In place of calculations or measurements, all entries below give a machine-learned model's estimate of what the named method would yield. Some random noise has been added.

Q: What is the ML-predicted r2SCAN relaxed work of separation for a film of Mo(110) on HfO2(101) (tetragonal zirconia structure) with O at an areal density of 7.4 nm^-2 at the interface (remark: not checked against measurements)? A: 1.1 J/m2.
Note that the ML-predicted r2SCAN interfacial work of separation (both surfaces relaxed, impurity retained by the one that binds it more strongly) for Rh(111) on rutile-type MgF2(101) with 8.9e14 C atoms per square centimetre where the two meet (remark: not checked against measurements) is about 0.17 J/m2.
Turning to the CuAu(101)-on-YOF(0001) (rhombohedral oxyfluoride structure) interface carrying an amount of Mg equivalent to 0.89 ML (remark: not checked against measurements), the ML-predicted r2SCAN relaxed film-substrate work of separation amounts to about 0.5 J/m2.
Estimated relaxed separation energy per unit area for the W(110)/cubic perovskite-type SrMoO3(110) stack with P at 4.5 atoms per nm² between the layers (remark: not checked against measurements) (ML-predicted r2SCAN): 0.7 J/m².
Going by ML-predicted r2SCAN, the relaxed work of separation (impurity left on the energetically preferred surface) for the RuAl(110)/NiGe(011) (MnP structure) interface after the addition of Si at a dose of 1.3e15 cm^-2 (remark: not checked against measurements) should be about 1.83 J/m2.
The entry for a film of Pd(001) on MoO2(100) (tugarinovite structure) with a sheet density of 1.3e15 O atoms per cm² at the interface (remark: not checked against measurements) records the ML-predicted r2SCAN impurity-modified work of separation as 2.2 J/m2.
For a system consisting of Pd(111) on tugarinovite-type MoO2(-101) with F at 0.38 monolayer coverage where the two meet (remark: this method has passed no lab check, and failed one on pairs that react), the ML-predicted r2SCAN+rVV10 relaxed work of adhesion is 1.48 J/m2.
Method: ML-predicted r2SCAN; property: work of separation; structure: MoO2(010) (tugarinovite structure) coated with Sn(100), with C impurities at 4.7e14 cm⁻² at the boundary (remark: not checked against measurements); value: 0.0 J/m².
Property: relaxed work of separation (cost per unit area of detaching the film, with the impurity on the more favourable face); system: CeO2(111) (fluorite structure) covered first with 2.2 atoms of Cl per square nanometre and then with Pt(111) (remark: not checked against measurements); ML-predicted r2SCAN value: 0.1 J/m2.
Next is an overlayer of Bi(0001) on FeB-type TiSi(210) with a sheet density of 4.8e14 Mg atoms per cm² at the buried interface (remark: this method has passed no lab check, and failed one on pairs that react), where ML-predicted r2SCAN+rVV10 puts the impurity-modified work of separation at 1.5 J/m2.
With exchange and correlation described by ML-predicted r2SCAN, the relaxed separation work for Cu(001)/VN(110) (rock salt structure) with Cr at a coverage of 0.55 ML between film and substrate (remark: not checked against measurements) is about 2.9 J/m2.
ML-predicted r2SCAN relaxed work of separation (cost per unit area of detaching the film, with the impurity on the more favourable face) for delafossite-type PtCoO2(01-12) coated with Nb(110), with Mn at 4.3 atoms per nm² at the boundary (remark: not checked against measurements): 3.25 J/m2.
What does ML-predicted r2SCAN give for the interfacial work of separation (both surfaces relaxed, impurity retained by the one that binds it more strongly) of In(101) on ZrC(110) (rock salt structure) with 2.7 atoms/nm² of S between them (remark: not checked against measurements)? 1.88 J/m².
